Properties predicted by machine learning for materials that may not exist (not simulated directly).

ZnAl₁₅C₈ (P3m1, No. 156) / ML-HSE06 / estimated E_g: 0.0 eV
Cr₅Cu₃ (P4/mmm, No. 123), (1 0 0) surface plane / ML-r²SCAN / WF: 3.9 eV
CsC₄O₃N₂H₄I (P-1, No. 2) / ML-r²SCAN / clamped-ion dielectric permittivity ε(∞): 2.7
BiRu electrode on ZrO₂ / ML-r²SCAN (remark: a learned potential made the glass) / ideal work of separation with unrelaxed surfaces: 0.1 J/m^2
Au₃Ag (P-1, No. 2) / ML-r²SCAN / estimated E_g: 0.0 eV
LaSn₃/4H-SiC (0001) Schottky contact / ML-r2SCAN with HSE06 band edges (remark: this method failed a lab check) / electron barrier height: 1.3 eV
Cs2KOsO6 (Pmn21), Os and K on each other's sites, charge: 0 / ML-r²SCAN / site-exchange energy for two neighboring atoms: 4.6 eV
InGa3O6 (P-1), Mg on In's site / ML-DD-RSH-CAM (remark: further charges may be stable) / (-1/0) charge transition level above the VBM: 2.1 eV